Output of a DFT surrogate for materials that may not exist

## LiAg₂Bi₃S₃Br₄Cl₂ (P2₁/m)
ML-DFT-r2SCAN results
ε_∞: 6.39

## BaSc2S4 (Pnma), neutral S vacancy, S-rich
ML-DFT-r2SCAN results
formation energy E_f: 4.21 eV

## non-crystalline 66.3SiO₂–25TiO₂–8.7Al₂O₃ (mol%)
ML-DFT-HSE06 results
remark: a learned potential made the glass
estimated band gap E_g including band-tail states: 4.55 eV

## Ta5Si3 on AlGaN2(10-10)
ML-r²SCAN with HSE06 band edges results
remark: this method failed a lab check
E_c − E_F at the interface: 1.66 eV

## amorphous Mn68Y32 oxide
ML-r²SCAN+rVV10 results
remark: a learned potential made the glass
density: 4.68 g/cm3

## non-crystalline 64.6SiO₂–22P₂O₅–7.3TiO₂–6.1HfO₂ (mol%)
ML-DFT-r2SCAN results
remark: a learned potential made the glass
zero-frequency dielectric constant: 5.03

## (001)-oriented AgIn₃P₂S₂ surface (P-4m2), from the bulk band edges
ML-DFT-HSE06 results
valence band maximum below the vacuum level: 5.84 eV

## amorphous Sb51Sr43Ti6 oxynitride with 27% N
ML-DFT-r2SCAN results
remark: a learned potential made the glass
form. energy: -1.92 eV per atom

## NiSi on an AlSb(001) substrate
ML-DFT-r2SCAN results
interfacial energy σ: 1.12 J m-2

## (114)-oriented Co₆TePd₁₅Pb₃Se₃O₂ surface (I4mm)
ML-DFT-r2SCAN results
surface energy γ: 0.84 J m-2

## CaSr₂MoO₆ (R3), neutral O-site vacancy, under oxygen-rich conditions
ML-DFT-r2SCAN results
formation energy E_f: 4.85 eV

## ZrTaAg (P4/nmm)
ML-DFT-r2SCAN results
elastic shear modulus: 51 GPa

## (02-21)-oriented Mn₃Ge₁₄Rh₇ surface (R-3m)
ML-DFT-r2SCAN results
E_vac − E_F: 4.51 eV

## MoSeS (P6₃mc), Nb substitutional on Mo
ML-r²SCAN+rVV10 with HSE06 band edges results
remark: further charges may be stable
charge-state transition level (-1/0) referenced to the VBM: 0.07 eV

## V₂WMo₅ (I4/mmm)
ML-DFT-r2SCAN results
bulk modulus B_0: 263 GPa

## largely disordered Lu on amorphous HfSiO4 with 7 O/nm² between them
ML-DFT-r2SCAN results
remark: a learned potential made the glass
unrelaxed W_ad: 3.44 J m-2